La2CuZn4Al3 [P-4m2] by ML-r2SCAN -> ħω_p 4.46 eV
Ca3Ni2Sn7 [Cmmm] by ML-r2SCAN -> ħω_p 4.31 eV
EuNi2GeN [I4mm] by ML-r2SCAN -> ħω_p 2.83 eV
Zr7ScRhAu4 [P4/mmm] by ML-r2SCAN -> ħω_p 3.59 eV
Cu5Ag4Ga4 [I4/m] by ML-r2SCAN -> ħω_p 6.49 eV
MgMoIr2 [P4/mmm] by ML-r2SCAN -> ħω_p 6.77 eV
Th4Pd3Zn2 [C2/m] by ML-r2SCAN -> ħω_p 2.93 eV
Mg9Al24Sn2Pd14 [Cmm2] by ML-r2SCAN -> ħω_p 3.71 eV
TaWPt2 [P4/mmm] by ML-r2SCAN -> ħω_p 5.73 eV
Ta15V3ReMo13 [P-42m] by ML-r2SCAN -> ħω_p 5.88 eV
NiRhMoHf4 [Imma] by ML-r2SCAN -> ħω_p 3.37 eV
MoRhCu2 [I-4m2] by ML-r2SCAN -> ħω_p 4.76 eV
Ca3Ag2AuGa3 [P-62m] by ML-r2SCAN -> ħω_p 4.47 eV
YMgIn3 [I-4m2] by ML-r2SCAN -> ħω_p 4.24 eV
Pr2Hf2Sn3Rh3 [C2/m] by ML-r2SCAN -> plasma energy ħω_p (r2SCAN) 2.57 eV
CsHf5Zr2N8 [R-3m] by ML-r2SCAN -> plasma energy ħω_p (r2SCAN) 4.51 eV